Formula; Functional; Remark; Schottky barrier Φn [eV]
NbRh on top of N-terminated diamond(100); ML-r2SCAN with HSE06 band edges; this method failed a lab check; 3.4